Surrogate-model predictions

With estimated r2SCAN+rVV10, we obtain for Pnma SrTa2O6(100) on F-43m ZnS(110) an interfacial work of separation of 1 J m⁻².
Calculations on Immm CsS(101) on I41/amd TiO2(112) with estimated r2SCAN+rVV10 yield an interfacial work of separation of 0.33 J m⁻².
Calculations on a film of LaYO3 (001) (Pnma) on HfS3 (001) (P21/m) with estimated r2SCAN+rVV10 yield an interfacial work of separation of 0.65 J m⁻².
Calculations on P42/mnm FeGa3(001) on Fm-3m KF(100) with estimated r2SCAN+rVV10 yield an interfacial work of separation of 0.42 J m⁻².
With estimated r2SCAN+rVV10, we obtain for a film of Ti3Al (20-21) (P63/mmc) on Au (110) (Fm-3m) an interfacial work of separation of 3.82 J m⁻².
With estimated r2SCAN+rVV10, we obtain for a film of Pt2Ge3 (100) (Pnma) on TbPO4 (100) (I41/amd) (remark: this method failed a lab check: work of separation) an interfacial work of separation of 0.81 J m⁻².
With estimated r2SCAN+rVV10, we obtain for Pb (001) in contact with TaC (110) (remark: this method has passed no lab check, and failed one on pairs that react) an interfacial work of separation of 2.09 J m⁻².
Calculations on a film of BaAg5 (10-10) (P6/mmm) on Mo2C (101) (Pbcn) with estimated r2SCAN+rVV10 yield an interfacial work of separation of 2.52 J m⁻².
With estimated r2SCAN+rVV10, we obtain for Fm-3m Au(111) on I4/mcm Ta5Si3(110) an interfacial work of separation of 3.53 J m⁻².
Calculations on a film of Ru (0001) (P63/mmc) on BaTiO3 (210) (P4mm) with estimated r2SCAN+rVV10 (remark: this method failed a lab check: work of separation) yield an interfacial work of separation of 1.56 J m⁻².
Calculations on Pm-3m TiIr3(110) on P21/c Ca3WO6(010) with estimated r2SCAN+rVV10 (remark: this method failed a lab check: work of separation) yield an interfacial work of separation of 2.4 J m⁻².
Calculations on P63/mmc Ti(0001) on P-3m1 SrMg2Bi2(0001) with estimated r2SCAN+rVV10 (remark: this method failed a lab check: work of separation) yield an interfacial work of separation of 1.84 J m⁻².